Machine-learning estimates, not calculations

Q: What does ML-estimated HSE06 give for the first-neighbour pair formed by Lu on the Hf sublattice and the O monovacancy in polar orthorhombic HfO2?
A: The pair binding energy (Lu_Hf(-1) + v_O(+1) → Lu_Hf–v_O(0)) is 0.51 eV.

Task: estimate the ML-predicted HSE06 result for the Zn_Ga-C_i complex in hexagonal GaN.
Answer: binding energy in the neutral charge state 2.7 eV